Estimated by a model fitted to DFT

ML-HSE06 predicts that Ni on Zr's site next to W on Zr's site in monoclinic ZrO2 (space group P21/c) has an Eb ((Ni_Zr-W_Zr)⁺¹ formed from Ni_Zr⁻¹ + W_Zr⁺², energy released on pairing) of 0.66 eV.
ML-HSE06 predicts that the Be_Si-Nᵢ complex in 3C-SiC has an Eb (neutral pair from neutral constituents, energy released on pairing) of 3.35 eV.
estimated HSE06 predicts that the Mg_In-Liᵢ complex in c-In₂O₃ has an Eb (neutral pair from neutral constituents, energy released on pairing) of 2.49 eV.
ML-predicted HSE06 gives the Ti_Hf-W_Hf complex in monoclinic HfO₂ (space group P2₁/c, no. 14) an Eb ((Ti_Hf-W_Hf)⁻³ formed from Ti_Hf⁻² + W_Hf⁻¹, energy released on pairing) of -0.37 eV.
ML-estimated HSE06 gives the In_Ga-Kᵢ complex in hexagonal GaN an Eb (neutral pair from neutral constituents, energy released on pairing) of 0.08 eV.
estimated HSE06 predicts that Pt on Si's site next to interstitial N in diamond cubic Si (space group Fd-3m) has an Eb ((Pt_Si-Nᵢ)⁺¹ formed from Pt_Si⁰ + Nᵢ⁺¹, energy released on pairing) of 1.31 eV.
ML-estimated HSE06 gives the N_O-Cuᵢ complex in low quartz (SiO₂) an Eb (Fermi level at the valence band maximum, energy released on pairing) of -0.63 eV.
ML-HSE06 gives the Ca_Al-Fe_Al complex in wurtzite AlN an Eb ((Ca_Al-Fe_Al)⁺¹ formed from Ca_Al⁺¹ + Fe_Al⁰, energy released on pairing) of 0.44 eV.
ML-predicted HSE06 predicts that Cl on O's site next to interstitial Mn in β-Ga2O3 (space group C2/m) has an Eb ((Cl_O-Mnᵢ)⁺⁴ formed from Cl_O⁺¹ + Mnᵢ⁺³, energy released on pairing) of -1.28 eV.
ML-predicted HSE06 gives a boron dopant on a zinc site complexed with interstitial zinc in OZn an Eb ((B_Zn-Znᵢ)⁺³ formed from B_Zn⁺¹ + Znᵢ⁺², energy released on pairing) of -0.15 eV.